Estimates, from a fitted model

# ML-estimated band gap energy [eV]; ML-estimated total thermal conductivity [W/mK]; ML-estimated hardness [GPa]
ZnHN, 3.06, 10.7, 4.04
NdCl2.5Br0.5, 5.62, 0.81, 0.97
EuCeAgSe3, 1.79, 1.04, 1.68
Dy2Rh2IO9, 1.67, 2.18, 8.5
K2TiAg2S4, 2.29, 0.83, 1.85
YbCd4B3S10, 2.47, 1.76, 3.14
Na2TiO3, 4.18, 2.85, 3.75
Ba3Se3ClO8, 4.49, 1.45, 2.36
Ga0.71In0.29As0.86Sb0.14, 0.80, 5.5, 4.92
CuC2N2O2, 2.26, 3.13, 2.90
Ag3NbSe4, 2.05, 0.99, 1.40
monoclinic Na14Fe4O13 (P21/c), 2.20, 3.10, 2.58
Ge0.97Sn0.03S, 1.56, 1.58, 1.43
CaAg2SiS4, 2.28, 0.60, 1.94
Ba0.2Sr1.8ZnMoO6, 2.73, 2.36, 7.9
Rb2CrK2S4, 1.71, 0.97, 1.18
K3Sc0.85Fe0.15Mo3O12, 2.52, 1.65, 3.05
Ba6NdGa2N7, 1.47, 1.09, 4.20
P3O4F, 5.81, 2.98, 2.76
BiSC3Cl4N2, 3.13, 1.17, 1.20
Sb5S7I, 1.60, 0.90, 0.85
Li0.03Cu0.88Te2Ag0.07In, 0.98, 2.35, 1.79
KTaS2O7, 4.44, 2.10, 3.06
ZnB2S1.8Te2.2, 2.36, 4.59, 5.00